Surrogate-model predictions

GeO2 [P3121], I atom at an interstitial site with charge -1, α-quartz
functional: ML-r2SCAN
migration energy: 0.35 eV

α-Al2O3, mobile interstitial N, q = +1
functional: ML-r2SCAN
migration enthalpy: 2.58 eV

Si, Se_Si with a neighbouring V_Si in charge state -2, diamond-cubic
functional: ML-r2SCAN
energy barrier for diffusion (excluding formation): 1.68 eV

anatase TiO2, Ta(i)^+2
functional: ML-r2SCAN
long-range migration barrier: 1.58 eV